crystal  space group  method  solar absorptance of an opaque sample [%]
Mg₃Ga₂In  C2/m  ML-DFT (r2SCAN)  19.4
Ba₂ZnAl₂Yb₂  Immm  ML-DFT (r2SCAN)  44.2
MgSn₃AsPd₂₁  I-43m  ML-DFT (r2SCAN)  35.5
Ba₂Rh₃As₂  Pccm  ML-DFT (r2SCAN)  50.5